Estimated by a model fitted to DFT

* HfO2 (Pca21), Se on O's site next to W on Hf's site: ML-estimated DFT-HSE06 binding energy (positive if they attract) (Se_O(0) + W_Hf(-1) → Se_O–W_Hf(-1)) 0.95 eV
* 4H-SiC (#186), complex formed by Sn incorporated on the Si sublattice and S incorporated on the C sublattice: ML-estimated DFT-HSE06 binding energy (positive if they attract) (Fermi level at the valence band's top) -0.14 eV
* BN (F-43m), Si on B's site next to interstitial K: ML-estimated DFT-HSE06 binding energy (positive if they attract) (Fermi level at the conduction band's bottom) 1.78 eV
* α-quartz SiO2 (#154), complex formed by a Si vacancy and N incorporated on the O sublattice: ML-DFT-HSE06 binding energy (positive if they attract) (N_O(+1) + v_Si(0) → N_O–v_Si(+1)) 4.84 eV
* wurtzite GaN (P63mc), Te on N's site next to interstitial Li: ML-predicted DFT-HSE06 binding energy (positive if they attract) (Te_N(+1) + Li_i(+1) → Te_N–Li_i(+2)) -0.18 eV